Machine-learned estimates follow: all values approximate what the named method would give, and none is a calculation or measurement. Some random noise has been added.

Property: relaxed interfacial work of separation; system: the interface between Pt(111) and β-gallia-structured Ga$_2$O$_3$(100) containing 2.8e14 atoms/cm² of phosphorus (remark: this method failed a lab check: a work of adhesion's change between two substrates); ML-predicted r2SCAN+rVV10 value: 0.6 J/m².
For a system consisting of the Ba(110)-on-TiN(110) interface carrying carbon at an areal density of 4.0 nm^-2 (remark: not checked against measurements), the ML-predicted r2SCAN separation energy per unit area (after relaxation, impurity kept on the side that minimizes the energy) is 2.27 J/m².
Applied to the Au(111)/W$_2$C(111) interface after the addition of chlorine at 0.92 monolayer coverage (remark: this method has passed no lab check, and failed one on pairs that react), ML-predicted r2SCAN+rVV10 gives the work of separation (relaxed separated slabs minus the joined interface, per unit area, with the impurity on its preferred side) as about 0.35 J/m².
Our ML-predicted r2SCAN+rVV10 estimate of the relaxed interfacial work of separation for an interface holding 10.4 atoms/nm² of zirconium between Ag(111) and WB(112) (remark: this method has passed no lab check, and failed one on pairs that react) is 2.98 J/m².
The predicted work of separation (relaxed, with the impurity staying on whichever surface gives the lower energy) for Mg(0001) on NbC(001) with a sheet density of 4.5e14 fluorine atoms per cm² trapped beneath the film (remark: this method has passed no lab check, and failed one on pairs that react), using ML-predicted r2SCAN+rVV10, is 1.4 J/m².
If ML-predicted r2SCAN is used for the Ag(111)/α-cristobalite-structured SiO$_2$(001) interface with a sheet density of 1.4e15 sulfur atoms per cm² (remark: not checked against measurements), the resulting relaxed separation work (lower of the values for leaving the impurity on the film or on the substrate) is about 0.43 J/m².
